Approximate values from a learned model (not first-principles results).

formula, space group, functional, formation energy [eV per atom]
V7Fe17Ga8, I4mm, ML-r2SCAN, -0.11
K3MgF5, I4/mcm, ML-r2SCAN, -3.23